Surrogate-model predictions

I4/mmm Li2CN2(100) on R-3m SrZrN2(10-14) / estimated r2SCAN+rVV10 / ideal work of separation (W_sep) 0.67 J/m^2